Surrogate-model predictions

We ran ML-estimated HSE06 on a complex of a Be atom occupying a Si site and Sc at a C site in 3C-SiC and found that its association energy for Be_Si(-1) + Sc_C(0) → Be_Si–Sc_C(-1) is 2.82 eV.
When the 1NN complex of the F-on-O substitution with Te on the O sublattice in monoclinic HfO2 is calculated with ML-predicted HSE06, the binding energy when E_F lies at mid-gap is 0.46 eV.
When C replacing a Ge atom paired with a N interstitial in diamond-cubic Ge is calculated with ML-HSE06, the energy released by the reaction C_Ge(0) + N_i(0) → C_Ge–N_i(0) is 0.98 eV.
We ran estimated HSE06 on Bi on the Si sublattice and F at a site normally held by Si side by side in silicon and found that its binding energy with the Fermi level at the conduction band's bottom is 1.9 eV.
We ran estimated HSE06 on a vacancy on the Al sublattice adjacent to the As-on-Al substitution in wurtzite AlN and found that its binding energy (positive if they attract) (between neutral defects) is 4.59 eV.
When a F_i interstitial beside As replacing a N atom in wurtzite GaN (space group P63mc) is calculated with estimated HSE06, the energy released by the reaction As_N(+1) + F_i(+1) + h⁺ → As_N–F_i(+3) is 1.68 eV.
We ran ML-estimated HSE06 on the V_Si-Cu_i pair in α-quartz SiO2 and found that its binding energy associated with v_Si(-4) + Cu_i(+1) → v_Si–Cu_i(-3) is 5.4 eV.
When F on O's site next to interstitial Mn in bixbyite In2O3 (space group Ia-3) is calculated with ML-HSE06, the binding energy evaluated at the host's own trapped hole's level is -1.66 eV.
We ran ML-HSE06 on a complex of P substituting for Al and Sc replacing an Al atom in alpha-Al2O3 and found that its binding energy with pair and constituents neutral is 0.56 eV.
When a complex of the O_C substitutional defect and N substituting for C at nearest-neighbour separation in C (space group Fd-3m) is calculated with ML-predicted HSE06, the fixed-charge binding energy for N_C(+1) + O_C(0) → N_C–O_C(+1) is 2.51 eV.